Estimates, from a fitted model

For each compound: ML-estimated Debye temperature θ_D [K]; ML-estimated formation enthalpy [eV/atom]; ML-estimated thermal conductivity [W/(m K)]
LaAg₅ (No. 191) = 204 -0.17 24
Ho₅AlSn₃ = 253 -0.77 5.8
Ho₄B₂IrPt = 250 -0.82 4.5
BaV3O14 = 266 -1.76 1.6
Ho2Ge9Pd3 = 279 -0.53 11
SiBe₁₃ = 1136 -0.03 71
V₀.₇₈Mo₀.₂₂ = 362 -0.07 34
Nb₅S₄ (No. 87) = 374 -0.98 11
EuCoAs₂ = 262 -0.82 7.0
HfPtP = 272 -1.17 6.6
Mg3Sb0.4975Bi1.4925Te0.0095O0.0005 (P-3m1) = 182 -0.38 1.2
Mg2As = 365 -0.58 6.7
YPd₂ = 268 -0.85 24
Cs₃TbGeRh = 103 -0.31 0.65
CoHg4 = 125 0.07 15
BaRh₂Ge₂ = 261 -0.78 24